Surrogate-model predictions

orthorhombic FeAl₃Si₂ (100) on top of aragonite-type LaBO₃ (011) by surrogate r²SCAN+rVV10 (remark: this method failed a lab check: work of separation) => work per unit area to separate the interface into two free surfaces 1.06 J m-2